Surrogate-model predictions

Compound & Theory & Remark & Work of separation [J/m²] \\
\hline
Pt(001) on TiAl-ended Ti3AlN(111) (antiperovskite structure) & estimated r2SCAN+rVV10 & this method has passed no lab check, and failed one on pairs that react & 6.04 \\